Provenance: each value below was estimated by a machine-learned model emulating the named method, and none was calculated or measured. Some random noise has been added.

Based on ML-estimated HSE, the binding energy E_b for neutral defects (isolated defects minus complex) for the Ca-Ga pair (Ca_Ge–Ga_Si) in zinc-blende Si0.5Ge0.5 (ordered alloy phase) is estimated at 1.2 eV.
The ML-estimated HSE number for the association energy (neutral defects, positive if bound) of the Ag$_\text{i}$-Ni$_\text{i}$ complex in θ-alumina (C2/m) is about 0.7 eV.
ML-estimated r²SCAN bulk-to-interface transfer energy (dopant energy at the best interface site minus that in the semiconductor) for ScSi on Si (111) with one O atom in an interstitial position at the interface (remark: an idealized interface): about -1.0 eV.
The short answer is that the ML-estimated r²SCAN segregation energy (energy change on moving the dopant from inside the semiconductor to its most stable interface site) for one Nb atom in an interstitial position at the interface that Si (111) forms with YGa2 (remark: an idealized interface) is about -0.8 eV.
For the Cl_C–Cl_C center in zincblende SiC, the pairing energy (neutral defects, isolated defects minus complex) expected from ML-estimated HSE is 0.1 eV.
With the ML-estimated r²SCAN functional, the segregation energy (dopant energy at the best interface site minus that inside the semiconductor) for interstitial Zr in the interfacial region of Y3Si5/Ge (110) (remark: an idealized interface) works out to about -2.9 eV.
Turning to S incorporated on the P sublattice next to Ag incorporated on the Ga sublattice (SP–AgGa) in GaP, the ML-estimated HSE binding energy (neutral defects, positive if bound) amounts to 1.9 eV.
ML-estimated r2SCAN+rVV10 | SiO2 (101) (α-cristobalite type) coated with W (110), with Mg at 1/3 monolayer coverage at the boundary (remark: this method failed a lab check: a work of adhesion's change between two substrates) | film-substrate work of separation (including relaxation, with the impurity remaining on the surface where it is more stable) | 0.54 J/m2
ML-estimated r²SCAN | substitutional Sb on the Si site at an interface site in the Ru/SiGe (110) stack (remark: an idealized interface) | interface segregation energy | about -1.1 eV
With ML-estimated HSE, the binding energy of the complex (positive if bound) for neutral defects for Au$_\text{La}$–C$_\text{O}$ in hexagonal La$_2$O$_3$ (P$\bar{3}$m1, no. 164) is 2.9 eV.
The segregation energy per atom (most stable interface position minus a position inside the semiconductor) for B occupying one Si site at the plane of contact between FeB4 and Si (110) (remark: an idealized interface), according to ML-estimated r²SCAN, is -0.7 eV.
This section concerns RuAl (110) on rutile-structured IrO2 (110) with H at an areal density of 10.0 nm^-2 between them (remark: this method has passed no lab check, and failed one on pairs that react), whose work of separation after relaxation in ML-estimated r2SCAN+rVV10 is about 1.6 J/m2.
The ML-estimated HSE result for the binding energy for neutral defects (positive = bound) of a vanadium substitutional on Ge neighboring a B interstitial defect in zincblende Si₀.₅Ge₀.₅ (ordered alloy phase) is 2.0 eV.
The pair binding energy (neutral pair from neutral constituents, positive means attraction) obtained with ML-estimated HSE for the S(Si)-Ptᵢ associate in zincblende SiGe (F4̄3m, #216, atomically ordered alloy) is 1.5 eV.
Modelling Au (111) in contact with B-terminated rhenium diboride-structured ReB2 (0001) across an interface containing H impurities at 2.0e14 cm⁻² (remark: not checked against measurements) with ML-estimated r²SCAN, one finds that the relaxed separation work is 0.53 J/m2.
The table lists the ML-estimated r2SCAN+rVV10 film-substrate work of separation (including relaxation, with the impurity remaining on the surface where it is more stable) for a film of Ru (0001) on B-terminated aluminium diboride-structured HfB2 (0001) with B at a dose of 1.3e15 cm^-2 at the interface (remark: this method has passed no lab check, and failed one on pairs that react) as 4.25 J/m2.
Turning to Rh (111) on Si-terminated X1 oxyorthosilicate-structured La2SiO5 (010) with H at 11.3 atoms per nm² where the two meet (remark: this method failed a lab check: a work of adhesion's change between two substrates), the ML-estimated r2SCAN+rVV10 work of separation (relaxed separated slabs minus the joined interface, per unit area, with the impurity on its preferred side) amounts to 0.9 J/m2.
